Estimates for ideal, clean interfaces

Crystal  Method  Remark  Work of separation [J m⁻²]
Ti8Se3(001) (C2/m) on aluminum arsenide (110) (F-43m)  ML-predicted r²SCAN+rVV10  this method failed a lab check: work of separation  1.77
palladium(110) (Fm-3m) on yttrium scandate (001) (Pnma)  ML-predicted r²SCAN+rVV10  this method failed a lab check: work of separation  1.72
Fm-3m HfB12(100) on P4/nmm ZrS(001)  ML-predicted r²SCAN+rVV10  -  2.56
GeAsSe(001) (Pnna) on OsAl2(001) (I4/mmm)  ML-predicted r²SCAN+rVV10  -  1.04
rhodium(111) on magnesium gallate (001)  ML-predicted r²SCAN+rVV10  this method failed a lab check: a work of adhesion's change between two substrates  1.18
TlErS2(0001) (R-3m) on Ba2NF(01-12) (R-3m)  ML-predicted r²SCAN+rVV10  -  1.08
manganese arsenide (10-10) (P63/mmc) on TiIr3(100) (Pm-3m)  ML-predicted r²SCAN+rVV10  -  3.37
neodymium hexaboride (111) (Pm-3m) on bismuth niobate (010) (Pnna)  ML-predicted r²SCAN+rVV10  this method failed a lab check: work of separation  0.71
TmMg(100) (Pm-3m) on dysprosium oxytelluride (102) (I4/mmm)  ML-predicted r²SCAN+rVV10  this method failed a lab check: work of separation  2.02
thorium(111) (Fm-3m) on magnesium(0001) (P63/mmc)  ML-predicted r²SCAN+rVV10  -  1.65
Y4C5(010) (Pbam) on zinc sulfide (10-10) (P63mc)  ML-predicted r²SCAN+rVV10  this method failed a lab check: work of separation  1.76
iridium(100) (Fm-3m) on MgPd(110) (Pm-3m)  ML-predicted r²SCAN+rVV10  -  4.02
Sc3InN(110) (Pm-3m) on hafnium(10-10) (P63/mmc)  ML-predicted r²SCAN+rVV10  -  2.39
LaAsTe(101) (Pnma) on AgCd2GaS4(010) (Pmn21)  ML-predicted r²SCAN+rVV10  -  0.87
aluminum antimonide (100) (F-43m) on Na3OCl(100) (Pm-3m)  ML-predicted r²SCAN+rVV10  -  1.71
Be(0001) on SiO2(111) (α-cristobalite structure)  ML-predicted r²SCAN+rVV10  this method failed a lab check: a work of adhesion's change between two substrates  0.52